Values estimated by a neural network for real and hypothetical materials (not simulated directly):

1. Cu(110) contact to KAlF4(102), lattice match 3: ML-r2SCAN+rVV10 with HSE06 band edges (remark: this method failed a lab check) electron barrier 2.87 eV
2. ZrSi2(021) contact to SrAs(10-10): ML-r2SCAN+rVV10 with HSE06 band edges (remark: this method failed a lab check) electron barrier -0.13 eV
3. FePd(101) contact to GaAsO4(0001): ML-r2SCAN+rVV10 with HSE06 band edges (remark: this method failed a lab check) electron barrier 0.89 eV
4. hexagonal NbN(10-10) contact to MgB7(010): ML-r2SCAN+rVV10 with HSE06 band edges (remark: this method failed a lab check) electron barrier 1.09 eV
5. TbMg(111) contact to Cu2S(101): ML-r2SCAN+rVV10 with HSE06 band edges (remark: this method failed a lab check; 4f levels left out) electron barrier 0.39 eV
6. Pm-3m CoAl(110) on F-43m InP(110): ML-r2SCAN+rVV10 with HSE06 band edges (remark: this method failed a lab check) electron barrier 0.04 eV
7. TaSb2(001) contact to YF3(010): ML-r2SCAN+rVV10 with HSE06 band edges (remark: this method failed a lab check) electron barrier 2.97 eV
8. CaAg(111) contact to AgCoO2(10-10): ML-r2SCAN+rVV10 with HSE06 band edges (remark: this method failed a lab check) electron barrier 1.11 eV
9. NbPd3(112) contact to Cu3TaS4(100): ML-r2SCAN+rVV10 with HSE06 band edges (remark: this method failed a lab check) electron barrier 1.14 eV
10. Fm-3m Cu(110) on Pm-3m CsHgF3(100): ML-r2SCAN+rVV10 with HSE06 band edges (remark: this method failed a lab check) electron barrier 0.14 eV
11. NbAs(001) contact to AlTaO4(010): ML-r2SCAN+rVV10 with HSE06 band edges (remark: this method failed a lab check) electron barrier 0.62 eV
12. Pt(110) contact to rock-salt BaPo(110), lattice match 2: ML-r2SCAN+rVV10 with HSE06 band edges (remark: this method failed a lab check) electron barrier 0.69 eV